The ML-estimated direct bandgap of K3Zr2AlCa2O9 is on the order of 5.44 eV. Bear in mind that TbAg₇S₂I₆ has an ML-estimated direct band gap of 1.7 eV.